Machine-learning estimates (not simulated directly):

Mn4Ni2PdO10 in C2/c was studied in ML-r2SCAN+U (remark: without LO-TO splitting), where its maximum zone-center phonon frequency (no LO-TO splitting) equals 652 1/cm. Ca1 P1 Se1 in No. 6 was studied in ML-r2SCAN (remark: without LO-TO splitting), where its maximum zone-center phonon frequency (no LO-TO splitting) equals 424 1/cm. Al1 Ge1 In1 Ni3 S7 in No. 2 was studied in ML-r2SCAN+rVV10 (remark: without LO-TO splitting), where its maximum zone-center phonon frequency (no LO-TO splitting) equals 451 1/cm. Within ML-r2SCAN+rVV10, K2 Te3 Zr1 in No. 23 (remark: without LO-TO splitting) is found to have a maximum zone-center phonon frequency (no LO-TO splitting) of 224 1/cm.